Output of a DFT surrogate for real and hypothetical materials (not first-principles results).

With an ML model of a dielectric-dependent hybrid+SOC, we obtain for β-Al1.5In0.25Ga0.25O3/β-AlIn0.25Ga0.75O3 on β-Al1.25Ga0.75O3(−201) (remark: this method failed a lab check) a valence band lineup (β-Al1.5In0.25Ga0.25O3 measured from β-AlIn0.25Ga0.75O3) of -0.13 eV.

Calculations on a β-In0.5Al0.5GaO3/β-Al1.5In0.25Ga0.25O3 heterostructure, (001) orientation, at the in-plane lattice constant of β-Al0.5In0.5GaO3 with an ML model of a dielectric-dependent hybrid+SOC (remark: this method failed a lab check) yield a valence band lineup (β-Al0.5In0.5GaO3 measured from β-Al1.5In0.25Ga0.25O3) of 0.46 eV.

With an ML model of a dielectric-dependent hybrid+SOC, we obtain for a Ba0.5Sr0.5Zr0.25Sn0.75O3/LaLu0.25Al0.75O3 heterostructure, (001) orientation, at the in-plane lattice constant of Ba0.5Pb0.5HfO3 (remark: this method failed a lab check) a valence band lineup (Ba0.5Sr0.5Zr0.25Sn0.75O3 measured from LaAl0.75Lu0.25O3) of -0.78 eV.

Calculations on a β-Al1.25In0.25Ga0.5O3/β-In0.25Al0.75GaO3 heterostructure, (−201) orientation, at the in-plane lattice constant of β-Ga2O3 with an ML model of a dielectric-dependent hybrid+SOC (remark: this method failed a lab check) yield a valence band lineup (β-Al1.25In0.25Ga0.5O3 measured from β-Al0.75In0.25GaO3) of -0.18 eV.

Calculations on a β-Ga2O3/β-AlGaO3 heterostructure, (010) orientation, at the in-plane lattice constant of β-Al1.5In0.5O3 with an ML model of a dielectric-dependent hybrid+SOC (remark: this method failed a lab check) yield a valence band lineup (β-Ga2O3 measured from β-AlGaO3) of 0.00 eV.

With an ML model of a dielectric-dependent hybrid+SOC, we obtain for a KSbO3/KTaO3 heterostructure, (001) orientation, at the in-plane lattice constant of Ba0.5Pb0.5TiO3 (remark: this method failed a lab check) a valence band lineup (KSbO3 measured from KTaO3) of -0.12 eV.

With an ML model of a dielectric-dependent hybrid+SOC, we obtain for a BaTiO3/LaScO3 heterostructure, (001) orientation, at the in-plane lattice constant of PbSnO3 (remark: this method failed a lab check) a valence band lineup (BaTiO3 measured from LaScO3) of 0.37 eV.

Calculations on a BaTiO3/NaSb0.5Ta0.5O3 heterostructure, (001) orientation, at the in-plane lattice constant of KTaO3 with an ML model of a dielectric-dependent hybrid+SOC (remark: this method failed a lab check) yield a valence band lineup (BaTiO3 measured from NaTa0.5Sb0.5O3) of 0.73 eV.

With an ML model of a dielectric-dependent hybrid+SOC, we obtain for a PbHfO3/Ba0.5Sr0.5Ti0.25Ge0.75O3 heterostructure, (001) orientation, at the in-plane lattice constant of BaSn0.5Ge0.5O3 (remark: this method failed a lab check) a valence band lineup (PbHfO3 measured from Ba0.5Sr0.5Ti0.25Ge0.75O3) of 0.68 eV.

With an ML model of a dielectric-dependent hybrid+SOC, we obtain for a LaScO3/SrSn0.75Hf0.25O3 heterostructure, (001) orientation, at the in-plane lattice constant of KTaO3 (remark: this method failed a lab check) a valence band lineup (LaScO3 measured from SrHf0.25Sn0.75O3) of 0.70 eV.

With an ML model of a dielectric-dependent hybrid+SOC, we obtain for a β-AlGa0.5In0.5O3/β-InGaO3 heterostructure, (001) orientation, at the in-plane lattice constant of β-Al0.5Ga1.5O3 (remark: this method failed a lab check) a valence band lineup (β-AlIn0.5Ga0.5O3 measured from β-InGaO3) of -0.31 eV.

With an ML model of a dielectric-dependent hybrid+SOC, we obtain for a PbTi0.5Sn0.5O3/BaTiO3 heterostructure, (001) orientation, at the in-plane lattice constant of LaInO3 (remark: this method failed a lab check) a valence band lineup (PbSn0.5Ti0.5O3 measured from BaTiO3) of 0.38 eV.

Calculations on KNbO3/KTa0.5Sb0.5O3 on SrTiO3(001) with an ML model of a dielectric-dependent hybrid+SOC (remark: this method failed a lab check) yield a valence band lineup (KNbO3 measured from KTa0.5Sb0.5O3) of 0.59 eV.

With an ML model of a dielectric-dependent hybrid+SOC, we obtain for a NaNbO3/SrGeO3 heterostructure, (001) orientation, at the in-plane lattice constant of NaSbO3 (remark: this method failed a lab check) a valence band lineup (NaNbO3 measured from SrGeO3) of -0.27 eV.

With an ML model of a dielectric-dependent hybrid+SOC, we obtain for a KTaO3/SrZrO3 heterostructure, (001) orientation, at the in-plane lattice constant of LSAT (remark: this method failed a lab check) a valence band lineup (KTaO3 measured from SrZrO3) of 0.08 eV.

With an ML model of a dielectric-dependent hybrid+SOC, we obtain for a β-Ga0.5Al1.5O3/β-Al0.75In0.5Ga0.75O3 heterostructure, (−201) orientation, at the in-plane lattice constant of β-Al0.5Ga1.5O3 (remark: this method failed a lab check) a valence band lineup (β-Al1.5Ga0.5O3 measured from β-Al0.75In0.5Ga0.75O3) of -0.71 eV.